Compound  Functional  CBM of the film relative to the substrate [eV]
cubic hafnium oxide (110)/indium antimonide (100) heterojunction  ML-r2SCAN+rVV10 with HSE06 band edges  1.55
beryllium selenide (100)/VON(100) [P21/c] heterojunction  ML-r2SCAN+rVV10 with HSE06 band edges  2.41